A fitted model's guesses for known or invented materials (not first-principles results):

LaPd [Pm-3m], Pd and La on each other's sites, charge: 0 by ML-DFT (r2SCAN) -> formation energy of a pair of neighbouring anti-site defects 3.0 eV
tetragonal Sr3Si4 [P42/mnm], Sr–Si antisite pair, charge: 0 by ML-DFT (r2SCAN) -> formation energy of a pair of neighbouring anti-site defects 3.6 eV
trigonal Cs3KTl2H6 [P-3m1] by ML-r2SCAN+rVV10 -> CBM effective mass 0.4 m0
orthorhombic Ga4CuHgTe8 [Pmn21], Hg-site vacancy by an ML model of the study of a defect (r2SCAN, against HSE06's band edges) (remark: further charges may be stable) -> energy of formation of the defect with the Fermi energy at the gap centre, in the growth limit that favours it 0.7 eV
amorphous B-P (14 at.% P, balance B, ρ = 2.376 g/cm³) by ML-r2SCAN+rVV10 (remark: a learned potential made the glass) -> modulus of elasticity in tension 280 GPa
Fm-3m SrO(100) on Fm-3m Mg2Si(110) by ML-r2SCAN+rVV10 with HSE06 band edges -> valence band discontinuity ΔE_v (positive if higher in the film) -3.4 eV
Ti(0001) on Ta2O5(111) (B-type pentoxide structure) by ML-r2SCAN+rVV10 with HSE06 band edges -> Schottky barrier Φ_n 0.6 eV
MgMn9In2SiAs10 [Cmce] by ML-r2SCAN+rVV10 -> compression modulus 62 GPa